Machine-learning estimates, not calculations

4H-SiC (P63mc), S on the C sublattice adjacent to Se on the C sublattice by ML-HSE06 -> binding energy (attraction positive) for S_C(+2) + Se_C(0) → S_C–Se_C(+2) 0.09 eV
CuAu-type InGaAs2, Ca in place of one Ga atom paired with Cu substituting for Ga, an ordered alloy by ML-HSE06 -> energy released by the reaction Ca_Ga(-1) + Cu_Ga(-1) → Ca_Ga–Cu_Ga(-2) -0.14 eV